Estimates, from a fitted model

For each compound: ML-estimated E_g [electron-volts]; ML-estimated enthalpy of formation ΔH_f [eV atom⁻¹]; ML-estimated shear modulus [GPa]; ML-estimated temperature of fusion [K]; ML-estimated bulk modulus [GPa]
K₁.₉₈Cs₀.₀₂ZnTe₂: 3.01 -1.00 8.6 1000 18.7
K₂Cd₀.₁₆Zn₅.₈₄S₇: 3.33 -1.12 20.8 1400 44.8
BaTl₂CdTe₃S₃: 1.40 -0.71 13.6 910 28.4
BaNiSO: 1.03 -1.79 28.7 1700 54
YOBr₀.₂₇I₀.₇₃: 4.69 -3.09 23.4 1600 36.4
Ag₁.₂₂₂In₅.₁₈₇Se₇.₀₉₁S₀.₅: 1.20 -0.57 15.2 1200 37.4
LiSb(PS₃)₂: 2.42 -0.52 11.2 770 20.7
YFeWO₆: 2.04 -2.60 65 1700 151
Sm₀.₃Er₀.₇Ni₀.₉₆Sb: 0.17 -0.97 56 1800 96
RbNb0.1V0.9S3: 1.33 -1.11 8.9 930 17.4
Cs₃AgGe₃Te₈ (space group P4/nbm): 0.87 -0.55 8.1 810 14.9
Zn0.4Hg0.6Te: 0.50 -0.32 17.5 1100 44.1
Rb₁.₅₄Cu₀.₇Ti₇.₃O₁₆: 2.38 -3.08 57 1700 134
La₂BaSe₄: 2.19 -2.31 27.4 1900 55
Mg₀.₂₈Pd₀.₇₂O: 0.45 -1.28 61 1700 198
Ba₃Co₂O₆: 1.04 -2.26 40.9 1600 104